Estimates, from a fitted model

# ML-estimated band gap E_g [electron-volts]; ML-estimated bulk modulus [GPa]; ML-estimated enthalpy of formation [eV/atom]
MgGeAs2 | 1.5, 63, -0.34
Tm8Ti2RuS8O10 | 0.9, 110, -2.93
Li2SiHgTe4 | 1.2, 30, -0.53
Fe1.97Ga0.03F3 | 4.3, 90, -2.27
Ba3Nb1.6Mo0.4O7 | 2.3, 100, -3.09
RbDyCdTe3 [Cmcm, No. 63] | 1.8, 21, -1.19
YH2BrO5 | 4.9, 54, -1.40
GeTe3Sb [R-3] | 0.41, 35, -0.13
Nd2ZnSe10As4 | 1.3, 38, -0.80
Rb2Te2ICl5 | 2.0, 14, -1.19
AgTiRhS4 [Imma, No. 74] | 0.64, 90, -0.84
SrNa2SiS4 [I-42d, No. 122] | 4.4, 37, -1.55
K2Ce0.85La0.15Ag3Te4 | 1.1, 29, -0.91
Lu0.3Tb0.7CrO3 [Pnma, No. 62] | 3.1, 200, -3.19
Ge0.7TePb0.3 | 0.51, 34, -0.27
BaLiGd3Sb4 | 0.33, 47, -1.17
Li2EuSiSe4 | 2.4, 39, -1.42
Al2SiS5 | 4.1, 50, -1.17
Sr0.25Ba0.75Te | 3.2, 34, -2.00
NbCu2.9Li0.1Se4 | 2.2, 35, -0.59
ZnCu2(SbS3)2 | 1.3, 44, -0.41
Cs2YAgBr6 | 4.3, 20, -1.90
Li2TeCO6 | 4.5, 69, -1.71
K2TiNdNbO7 | 3.3, 110, -3.08